Estimated by a model fitted to DFT

ML-r²SCAN+rVV10 gives the V3Si(110) (Pm-3n)/Cr3C(010) (Pnma) interface an ideal work of separation (W_sep) of 5.89 J m-2.
ML-r²SCAN+rVV10 gives the Ti5Se4(110) (I4/m)/PtGe(101) (Pnma) interface an ideal work of separation (W_sep) of 1.5 J m-2.
ML-r²SCAN+rVV10 gives the Al(100) (Fm-3m)/Cu2ZnSnSe4(100) (I-4) interface (remark: this method failed a lab check: work of separation) an ideal work of separation (W_sep) of 1.38 J m-2.
ML-r²SCAN+rVV10 predicts that the Sc2C(0001) (P-3m1)/NiB(010) (Cmcm) interface has an ideal work of separation (W_sep) of 3.66 J m-2.
ML-r²SCAN+rVV10 gives the BaPd(010) (Cmcm)/CdSe(11-20) (P6_3mc) interface (remark: this method failed a lab check: work of separation) an ideal work of separation (W_sep) of 1.08 J m-2.
ML-r²SCAN+rVV10 gives the TmTl(111) (Pm-3m)/CaSnO3(0001) (R-3) interface (remark: this method failed a lab check: work of separation) an ideal work of separation (W_sep) of 1.98 J m-2.
ML-r²SCAN+rVV10 gives Fd-3m LaNi2(110) on Pca21 ZrO2(110) (remark: this method failed a lab check: work of separation) an ideal work of separation (W_sep) of 2.19 J m-2.
ML-r²SCAN+rVV10 gives the Ca2SnO4(101) (Pbam)/Ca3AsN(100) (Pnma) interface an ideal work of separation (W_sep) of 1.47 J m-2.
ML-r²SCAN+rVV10 predicts that the TiSi2(010) (C54 structure)/Sr(001) interface (remark: this method has passed no lab check, and failed one on pairs that react) has a separation work of 1.83 J m-2.
ML-r²SCAN+rVV10 predicts that the BaNbO3(100) (Pm-3m)/Ni3P(110) (I-4) interface has an ideal work of separation (W_sep) of 1.95 J m-2.
ML-r²SCAN+rVV10 gives the WB(001) (I4_1/amd)/CaSc2O4(100) (Pnma) interface (remark: this method failed a lab check: work of separation) an ideal work of separation (W_sep) of 0.81 J m-2.
ML-r²SCAN+rVV10 gives Fm-3m Al(111) on Fd-3m Lu2Sn2O7(110) (remark: this method failed a lab check: work of separation) an ideal work of separation (W_sep) of 1.5 J m-2.
ML-r²SCAN+rVV10 predicts that the Zr3AlN(001) (Cmcm)/CaMg2As2(0001) (P-3m1) interface (remark: this method failed a lab check: work of separation) has an ideal work of separation (W_sep) of 1.43 J m-2.
ML-r²SCAN+rVV10 predicts that the Rh(110) (Fm-3m)/ScRh3(110) (Pm-3m) interface has an ideal work of separation (W_sep) of 5.61 J m-2.
ML-r²SCAN+rVV10 predicts that the Hf5Ge3(0001) (P6_3/mcm)/Co2FeAl(111) (Fm-3m) interface has an ideal work of separation (W_sep) of 4.29 J m-2.
ML-r²SCAN+rVV10 predicts that the YB12(110) (Fm-3m)/HfSi(001) (Pnma) interface has an ideal work of separation (W_sep) of 2.9 J m-2.
ML-r²SCAN+rVV10 gives the Cu(100) (Fm-3m)/SrSn(001) (Cmcm) interface an ideal work of separation (W_sep) of 1.75 J m-2.
ML-r²SCAN+rVV10 gives Cmcm TaB(010) on Pnma NdRhO3(100) (remark: this method failed a lab check: work of separation) an ideal work of separation (W_sep) of 5.32 J m-2.
ML-r²SCAN+rVV10 predicts that the ZrMo2(110) (Fd-3m)/LaCuO3(10-14) (R-3c) interface has an ideal work of separation (W_sep) of 6.49 J m-2.
ML-r²SCAN+rVV10 predicts that the NaO(0001) (P-62m)/HfS2(0001) (P-3m1) interface has an ideal work of separation (W_sep) of 0.58 J m-2.
ML-r²SCAN+rVV10 gives the PrMg2(100) (Fd-3m)/TaAs2(10-1) (C2/m) interface an ideal work of separation (W_sep) of 2.37 J m-2.
ML-r²SCAN+rVV10 gives the CuTe(001) (Pmmn)/Pd7Se4(010) (P2_12_12) interface an ideal work of separation (W_sep) of 0.98 J m-2.
ML-r²SCAN+rVV10 predicts that the Ti2N(110) (P4_2/mnm)/Be(10-10) (P6_3/mmc) interface has an ideal work of separation (W_sep) of 4.37 J m-2.
ML-r²SCAN+rVV10 gives the Ta3Al2C(110) (P4_132)/ScNi2(110) (Fd-3m) interface an ideal work of separation (W_sep) of 4.44 J m-2.